None of the values below was calculated or measured; each is a machine-learned estimate of what the named method would yield. Some random noise has been added.

For a system consisting of ZrO2(-111) (baddeleyite type) covered first with 6.8e14 atoms/cm² of fluorine and then with Re(0001) (remark: not checked against measurements), the ML-DFT-r2SCAN work of separation is 1.4 J/m^2.
ML-DFT-r2SCAN | the K(110)/TaN(110) (rock salt type) interface after the addition of phosphorus at a coverage of 0.33 ML (remark: not checked against measurements) | work of separation after relaxation | about 1.20 J/m^2
ML-DFT-r2SCAN predicts the interfacial work of separation for Zn(0001) bonded to scheelite-type SrMoO4(001) with oxygen at a coverage of 1/3 ML in between (remark: not checked against measurements) to be about 0.8 J/m^2.
Within ML-DFT-r2SCAN, the work of separation (relaxed, with the impurity staying on whichever surface gives the lower energy) for Co(0001)/Sn-ended orthorhombic perovskite-type SrSnO3(010) with carbon at a coverage of 0.45 ML between film and substrate (remark: not checked against measurements) comes to 1.88 J/m^2.
In ML-DFT-r2SCAN, the work of separation (relaxed separated slabs minus the joined interface, per unit area, with the impurity on its preferred side) associated with the interface between Pd(001) and Sr-ended orthorhombic perovskite-type SrHfO3(101) containing carbon at a coverage of 0.22 ML (remark: not checked against measurements) is about 0.98 J/m^2.
Entry for the W(110)/B-ended aluminium diboride-type HfB2(0001) interface after the addition of 0.58 ML of magnesium (remark: this method has passed no lab check, and failed one on pairs that react): ML-r2SCAN+rVV10 relaxed work of separation (impurity left on the energetically preferred surface) = 2.7 J/m^2.
Checked the ML-r2SCAN+rVV10 work of separation after relaxation for the Ba(110)/rock salt-type MgO(001) stack with 6.6 atoms of nitrogen per square nanometre between the layers (remark: this method failed a lab check: a work of adhesion's change between two substrates) and got 0.2 J/m^2.
Using ML-r2SCAN+rVV10, we find that the relaxed separation work (lower of the values for leaving the impurity on the film or on the substrate) for Mo(110) in contact with ZrO2(001) (tetragonal zirconia type) across an interface containing 8.9e14 atoms/cm² of chlorine (remark: this method failed a lab check: a work of adhesion's change between two substrates) is about 0.26 J/m^2.
For wurtzite-type ZnO(10-10) coated with Cr(110), with 0.81 ML of fluorine at the boundary (remark: not checked against measurements), the relaxed interfacial work of separation at the ML-DFT-r2SCAN level of theory is 0.3 J/m^2.
According to ML-r2SCAN+rVV10, the film-substrate work of separation (including relaxation, with the impurity remaining on the surface where it is more stable) for a layer of Sn(100) on a substrate of anti-anatase-type Mo2N(101) with fluorine at an areal density of 7.9 nm^-2 sandwiched between them (remark: this method has passed no lab check, and failed one on pairs that react) equals 0.44 J/m^2.
ML-r2SCAN+rVV10 puts the relaxed separation work (lower of the values for leaving the impurity on the film or on the substrate) for Sn(100) bonded to rock salt-type SrO(110) with an amount of chromium equivalent to 1/2 ML in between (remark: this method failed a lab check: a work of adhesion's change between two substrates) at 1.33 J/m^2.
According to ML-DFT-r2SCAN, the separation energy per unit area (after relaxation, impurity kept on the side that minimizes the energy) for an overlayer of W(110) on SrO-ended cubic perovskite-type SrTiO3(001) with carbon at 0.44 monolayer coverage at the buried interface (remark: not checked against measurements) equals 0.71 J/m^2.
We consider the Ru(0001)/TaN(10-10) (tungsten carbide type) stack with 1/2 ML of sulfur between the layers (remark: not checked against measurements), for which the ML-DFT-r2SCAN separation energy per unit area (after relaxation, impurity kept on the side that minimizes the energy) is 0.1 J/m^2.
Turning to Sc(0001) in contact with In2O3(110) (bixbyite type) across an interface containing sulfur at 4.1 atoms per nm² (remark: this method failed a lab check: a work of adhesion's change between two substrates), the ML-r2SCAN+rVV10 relaxed work of adhesion amounts to about 5.3 J/m^2.
The ML-DFT-r2SCAN number for the relaxed separation energy per unit area of the Rh(111)/Ta-ended TaN(0001) (tungsten carbide type) junction incorporating sulfur at 2/3 monolayer coverage (remark: not checked against measurements) is about 1.2 J/m^2.
Density functional theory with ML-r2SCAN+rVV10 puts the work of separation after relaxation for the W(110)/anti-CdI2-type Ta2C(01-11) interface after the addition of nitrogen at an areal density of 5.7 nm^-2 (remark: this method has passed no lab check, and failed one on pairs that react) at 4.14 J/m^2.
